A fitted model's guesses for materials that may not exist (not calculations)

formula; symmetry; case; method; remark; result
LiFeSeO5H; No. 14; -; ML-r2SCAN+U; -; estimated V(dE_g/dV) 0.97 eV
RbGeH3CP2O10; No. 14; -; ML-r2SCAN+U+rVV10 shifted to the HSE06 gap; -; birefringence at 589 nm 0.044
Rh2Fe5Al10Ti4Sc3; No. 38; -; ML-r²SCAN; -; lowest plasmon frequency 16.8 eV
ordered In0.875Ga0.125N; No. 216; for T = 300 K; ML-r2SCAN+rVV10; -; median free path ℓ of the phonons that carry heat 226 nm
Zn3Cr2Sn8; P-3m1; -; ML-r2SCAN+rVV10; -; ħω_p (max) 4.16 eV
monoclinic double perovskite TaHoSr2O6; -; -; ML-r²SCAN; 4f levels left out; estimated derivative of the smallest direct gap with respect to ln V -2.30 eV
Pt13La3B2; No. 191; -; ML-r²SCAN; -; arithmetic mean of the phonon frequencies 148 1/cm
C26H24CoN10O4Se4; No. 2; -; ML-r2SCAN+rVV10; -; electron effective mass for density of states calculations 8.0 m_0